Machine-learning estimates, not calculations

ML-estimated HSE06 predicts that an empty Si lattice site in the first coordination shell of the Pt-on-C substitution in 4H-SiC has a pair binding energy at total charge +2 of 5.54 eV.
surrogate HSE06 predicts that the Br_O-Hf_Si complex in alpha-quartz SiO2 (P3221) has a complex binding energy, Br_O(-1) + Hf_Si(0) → Br_O–Hf_Si(-1) of 0.82 eV.
ML-estimated r2SCAN predicts that the interstitial Pd atom with charge +3 in Y2O3 (bixbyite) has a migration enthalpy of 1.61 eV.
estimated HSE06 gives the Be_Al-Zn_Al complex in θ-Al2O3 a binding energy (positive if they attract) (Be_Al(0) + Zn_Al(+1) → Be_Al–Zn_Al(+1)) of 0.39 eV.
ML-HSE06 predicts that Sb on In's site next to Ta on In's site in zinc-blende InP has a neutral complex dissociation energy of 0.21 eV.
ML-HSE06 predicts that one Re atom in place of a host Mo atom adjacent to substitutional Re on the Mo site in molybdenite (MoS2) (P63/mmc) (remark: shallow levels aren't counted) has a thermodynamic +1/0 level above the valence band of 0.77 eV.
ML-predicted HSE06 predicts that the 1NN complex of one Ga atom in place of a host In atom with As at a site normally held by In in bixbyite In2O3 (remark: shallow levels aren't counted) has a ε(+2/0) − E_V of 2.33 eV.
ML-HSE06 gives Be at a Hf site next to an Y atom occupying a Hf site in zircon-type HfSiO4 a binding energy (positive if they attract) (Fermi level at the valence band's top) of 0.81 eV.
ML-estimated HSE06 predicts that F occupying one O site and a single Lu atom replacing Hf side by side in HfZrO4 (Pc) (an ordered alloy) has a binding energy of the pair in charge state -2 of 0.15 eV.
surrogate HSE06 predicts that the nearest-neighbour pair of an interstitial Li atom and C on the Ga sublattice in β-Ga2O3 (remark: shallow levels aren't counted) has a E(+2/0) − E_VBM of 3.91 eV.
ML-HSE06 predicts that a nearest-neighbor pair of a K interstitial and Mg at a Ga site in zinc-blende GaAs has a binding energy (positive if they attract) (Fermi level at mid-gap) of 0.42 eV.
surrogate HSE06 predicts that a single F interstitial and Ge on the Ga sublattice on neighbouring sites in zinc-blende GaSb has a binding energy (positive if they attract) (between neutral defects) of 1.06 eV.
ML-predicted HSE06 predicts that a complex of a sulfur atom occupying an oxygen site and yttrium at a zinc site in wurtzite ZnO has a binding energy (attraction positive) for S_O(0) + Y_Zn(+1) → S_O–Y_Zn(+1) of -0.18 eV.
surrogate r2SCAN gives Ti on the Mg site paired with a Mg vacancy in the -2 charge state in MgO (Fm-3m) (rock-salt) a migration barrier of 2.54 eV.
ML-HSE06 predicts that a complex of calcium at a boron site and an extra, interstitial hydrogen atom in zinc-blende BN (remark: shallow levels aren't counted) has a ε(+1/0) above the valence band maximum of 0.36 eV.
ML-predicted HSE06 gives a complex of substitutional C on the Si sublattice and a Cr_Si substitution in c-Si a binding energy associated with C_Si(0) + Cr_Si(+1) → C_Si–Cr_Si(+1) of 0.25 eV.
ML-predicted HSE06 predicts that the Si_Sn-Mn_i complex in rutile SnO2 (P42/mnm) has an energy gain upon Si_Sn(0) + Mn_i(+1) → Si_Sn–Mn_i(+1) of 0.99 eV.
ML-predicted HSE06 gives Si on the O site beside N on the O site in monoclinic HfO2 (P21/c) a binding energy (positive if they attract) (N_O(-1) + Si_O(+4) → N_O–Si_O(+3)) of 2.82 eV.
ML-estimated HSE06 predicts that the nearest-neighbour pair of interstitial Fe and the S vacancy in zinc-blende ZnS (F-43m) has a binding energy of the complex formed via v_S(0) + Fe_i(0) → v_S–Fe_i(0) of 1.19 eV.
ML-HSE06 gives niobium on the silicon site beside lanthanum on the germanium site in zinc-blende SiGe (F-43m) (an ordered alloy) (remark: shallow levels aren't counted) a thermodynamic charge transition level (+2/+1) from the valence band of 0.16 eV.
ML-estimated HSE06 gives the Bi_Ge-N_Ge complex in germanium a charge-neutral pair binding energy of 1.69 eV.
ML-HSE06 predicts that the Al-on-In substitution next to one H atom in an interstitial position in In0.5Ga0.5As, with In and Ga in alternate (001) planes (the real alloy is mostly random) has a binding energy of the complex formed via Al_In(0) + H_i(+1) → Al_In–H_i(+1) of 0.07 eV.
ML-HSE06 gives Hf interstitial in charge state +1 in ZnSe (F-43m) (zinc-blende) an energy barrier for diffusion (excluding formation) of 1.39 eV.
surrogate HSE06 predicts that a nearest-neighbor pair of interstitial K and a Cl atom at an interstitial site in diamond has an association energy for Cl_i(0) + K_i(+1) → Cl_i–K_i(+1) of 0.9 eV.